Values estimated by a neural network for real and hypothetical materials (not first-principles results)

formula, space group, case, method, remark, result
YIn3CoNi9, "P-1, triclinic", -, ML-r2SCAN meta-GGA, -, formation energy -0.14 eV atom⁻¹
"amorphous S-Ga-As (17 at.% Ga and 16 at.% As, balance S)", -, -, ML-r2SCAN with HSE06's shift, a learned potential made the glass; this method failed a lab check, estimated Tauc gap 2.06 eV
Na5AuP2, "P6_3/mmc, hexagonal", V_Au defect, ML-r2SCAN+rVV10 with HSE06 band edges, further charges may be stable, (-1/0) acceptor level above the valence band 0.67 eV
Cs2MnCl4F2, "I4/mmm, tetragonal", -, ML-r2SCAN+U+rVV10, -, incompressibility 17.1 GPa
SbOBr2(010) surface, "Fddd, orthorhombic", -, ML-r2SCAN+rVV10, -, E_vac − E_VBM 6.43 eV
RuAu2(110) surface, "Cmce, orthorhombic", -, ML-RPBE, -, RPBE ΔE_ads(*H) -0.01 eV
Mg(NLi3)2Br2, "Imma, orthorhombic", -, ML-r2SCAN+rVV10, -, estimated band gap 2.69 eV
Al3ZnCN5, "Pnnm, orthorhombic", -, "ML-r2SCAN, without spin-orbit coupling, over all directions", -, conduction-band effective mass 0.52 m_0
Y2CrSbO7, "Imma, orthorhombic", -, ML-r2SCAN+U, -, shear modulus 109 GPa
La3Zn3Si2, "Cmcm, orthorhombic", -, ML-r2SCAN meta-GGA, -, formation energy -0.58 eV atom⁻¹
face-centered cubic Au(100) on top of tetragonal Si3Ge(112) [diamond structure (110)], -, -, ML-r2SCAN+rVV10 with HSE06 band edges, this method failed a lab check, φBn 0.55 eV
Ta2Si/diamond(110) Schottky junction, -, -, ML-r2SCAN meta-GGA, -, specific interfacial energy 4.04 J/m2
LiSrYS3, Pnma, (102) surface, ML-r2SCAN+rVV10, -, E_vac − E_VBM 5.26 eV
AgAuI2, "Cc, monoclinic", -, ML-r2SCANh, without LO-TO splitting, ω_max(Γ) 189 1/cm
SrGeTeO6, "C2/m, monoclinic", -, ML-r2SCAN meta-GGA, -, total (electronic + ionic) dielectric constant 9.0
"SiO2/HfO2 (amorphous, oxide dipole layer with Sc/Te = 50/50)", -, -, ML-r2SCAN meta-GGA, a learned potential made the glass; this method failed a lab check; the HfO2 is largely crystalline, threshold voltage shift -0.478 V
"P41212 Ti5Si4(001) on Pnma Sn2S3(101), fit 2", -, -, ML-r2SCAN+rVV10 with HSE06 band edges, this method failed a lab check, φBn 0.47 eV
Zn2CuF6, "Cmce, orthorhombic", -, ML-HSE06 hybrid DFT, -, ε∞ 2.39
Zr4Rh3Pt, "Pm, monoclinic", -, ML-r2SCAN meta-GGA, -, shear modulus 40.7 GPa
1L-ZrSe2 on an IrTe2 electrode, -, -, ML-r2SCAN+rVV10 with HSE06 band edges, this method failed a lab check, φBn 0.26 eV
cubic InAs(110) grown on hexagonal InN(11-20), -, -, ML-r2SCAN+rVV10, this method failed a lab check, ideal work of separation 1.15 J/m2
1L-WSi2N4 on a Ga(010) electrode, -, -, ML-r2SCAN+rVV10 with HSE06 band edges, this method failed a lab check, φBn 1.43 eV
AuMg/a-SiO2 stack, -, -, ML-r2SCAN meta-GGA, a learned potential made the glass; this method failed a lab check, effective metal work function 3.48 eV
Ca2Pt2Sb(114) surface, "Immm, orthorhombic", -, ML-r2SCAN meta-GGA, -, workfunction 3.56 eV